Machine-learning estimates for known or invented materials

We ran ML-r²SCAN+rVV10 shifted to the HSE06 gap on monoclinic CsTl2BrF2 (Pm) and found that its theoretical maximum power conversion efficiency of a 0.5 μm thick solar cell from direct absorption is 0.1 %. When trigonal Ra2SrSe3 (P-3m1) is calculated with ML-r²SCAN+rVV10 shifted to the HSE06 gap, the theoretical maximum power conversion efficiency of a 0.5 μm thick solar cell from direct absorption is 2.8 %. We ran ML-r²SCAN+rVV10 shifted to the HSE06 gap on monoclinic Ra4SbAsBr2 (P2/m) and found that its theoretical maximum power conversion efficiency of a 0.5 μm thick solar cell from direct absorption is 29.2 %. When cubic Fr2KLuBr6 (Fm-3m) is calculated with ML-r²SCAN+rVV10 shifted to the HSE06 gap, the theoretical maximum power conversion efficiency of a 0.5 μm thick solar cell from direct absorption is 0.0 %. When monoclinic BiVSiO6 (Pc) is calculated with ML-r²SCAN shifted to the HSE06 gap, the theoretical maximum power conversion efficiency of a 0.5 μm thick solar cell from direct absorption is 0.3 %. When orthorhombic FeTi3O8 (Cmc21) is calculated with ML-r²SCAN+U shifted to the HSE06 gap, the theoretical maximum power conversion efficiency of a 0.5 μm thick solar cell from direct absorption is 15.1 %. When monoclinic Gd2I5 (P21/m) is calculated with ML-r²SCAN+rVV10 shifted to the HSE06 gap, the theoretical maximum power conversion efficiency of a 0.5 μm thick solar cell from direct absorption is 21.3 %. We ran ML-r²SCAN+rVV10 shifted to the HSE06 gap on orthorhombic FrAuThTe3 (Cmcm) and found that its theoretical maximum power conversion efficiency of a 0.5 μm thick solar cell from direct absorption is 19.3 %. We ran ML-r²SCAN shifted to the HSE06 gap+SOC on Pr5I9Br6 (P-1) and found that its theoretical maximum power conversion efficiency of a 0.5 μm thick solar cell from direct absorption is 2.3 %. When orthorhombic K2CuVSe4 (Fddd) is calculated with ML-r²SCAN+rVV10 shifted to the HSE06 gap, the theoretical maximum power conversion efficiency of a 0.5 μm thick solar cell from direct absorption is 17.1 %. We ran ML-r²SCAN shifted to the HSE06 gap on tetragonal YTb2AlS6 (P4mm) and found that its theoretical maximum power conversion efficiency of a 0.5 μm thick solar cell from direct absorption is 5.2 %. When rhombohedral BaSrCr2O8 (R-3) is calculated with ML-r²SCAN shifted to the HSE06 gap, the theoretical maximum power conversion efficiency of a 0.5 μm thick solar cell from direct absorption is 0.0 %.